{"formula": "Y2ZrO5", "sg": "Cmcm", "case": "temperature: 300", "xc": "ML-DFT-r2SCAN", "average LTC at room temperature excluding isotope scattering, from r2SCAN Boltzmann transport calculations [W/m·K]": 10.8}
{"formula": "PaMg2K3S6", "sg": "No. 12", "xc": "ML-r²SCAN+rVV10", "average LTC at room temperature excluding isotope scattering, from r2SCAN Boltzmann transport calculations [W/m·K]": 2.72}